Approximate values: calculated results with some random noise added.

The approximate HSE06 prediction for the migration barrier for 3D diffusion of Sb_i migration in 3C-silicon carbide (F-43m, cubic, q = +3) (remark: r2SCAN's barrier changed by -0.59 eV from the smaller supercell to the larger, so it may not be converged in the cell's size; In r2SCAN a form with the displaced host atom further from the guest, or the host further rearranged, lies up to 0.5 eV below the lowest compact form) is about 3.4 eV.
For diffusion of Zn-site Ni via Zn vacancies in wurtzite zinc(II) oxide (P63mc, hexagonal, q = -2, unpaired electrons: 2), the highest saddle-point energy for solute jumps at the approximate r²SCAN level of theory is 0.9 eV.
For a crystalline WAlC2 gate on a-ZrO2, with 2 O/nm² at the interface (remark: a learned potential made the glass), the unrelaxed Wad expected from approximate r²SCAN is 4.0 J/m^2.
The approximate r2SCAN+rVV10 with HSE06 band edges functional places the Ev(film) - Ev(substrate) for a tetragonal Sr2ZnN2 (001)/cubic Si (100) junction at 0.12 eV.
The entry for In0.25Ga0.75As on (001) GaAs with Te substitution for As at the interface (sheet concentration of 0.78×10¹⁴ atoms/cm²) records the approximate r²SCAN segregation energy from bulk In0.25Ga0.75As as 0.03 eV.
In the case of the Ca-H pair (Ca_Zr–H_i) in monoclinic zirconium oxide (P21/c, monoclinic), the binding energy of the complex (positive = bound) for Ca_Zr^2- + H_i^+ → (Ca_Zr–H_i)^- from approximate HSE06 is 0.9 eV.
Here the binding energy of the complex (positive = bound) for C_As^- + In_Ga^0 → (C_As–In_Ga)^- for the C-In pair (C_As–In_Ga) in ZB gallium(III) arsenide is given by approximate HSE06 as about 0.1 eV.
In the case of Pb_Ge or Pb_Si at the Ge/Si0.25Ge0.75(001) heterointerface (sheet concentration of 1.59×10¹⁴ atoms/cm²) (remark: the alloy is an ordered stand-in), the dopant energy on the Si sublattice deep inside Si0.25Ge0.75, relative to the primary interface site from approximate HSE06 is about 0.01 eV.
The approximate r²SCAN data give the band offset shift (Ge − Si) for the Ge/Si(001) heterojunction with C on an interfacial Ge or Si site (sheet concentration of 1.69×10¹⁴ atoms/cm²) as about 0.0 eV.
With exchange and correlation described by approximate r²SCAN, the energy at an interstitial site in the interface with respect to the main interfacial site for an interstitial Cl atom at the Si0.5Ge0.5-on-Si(110) interface (sheet concentration of 1.19×10¹⁴ atoms/cm²) (remark: the alloy is an ordered stand-in) is 0.02 eV.
At the approximate r2SCAN (VASP, relaxed) level, the change in electron Schottky barrier height for As for Si in plane 1 (site 3, with 2 Ti, 2 Ge and 2 Si as neighbours) at a contact of amorphous Ti0.33(Si,Ge)0.67 on Si0.5Ge0.5, sample 4 is about -0.09 eV.
What does approximate r2SCAN+rVV10 give for the separation work of the interface between Pt3Sn (111) and O-terminated PtCoO2 (0001)? 2.7 J/m^2.
